Within ML-r²SCAN, Cr4RbN5(31-1) [C2/m] is found to have an electron work function of 3.18 eV. Cs2SnGeTe4 [P21/m] was studied in ML-r2SCAN+rVV10, where its predicted band gap equals 1.00 eV. Within ML-r2SCAN+rVV10, PdK2I2Cl4(01-1) [P-1] is found to have a surface formation energy of 0.21 J/m^2. Within ML-r2SCAN+rVV10, Pnma SnSe(100) on P-6m2 InSe(0001) (remark: this method failed a lab check) is found to have a W_sep of 0.28 J/m^2.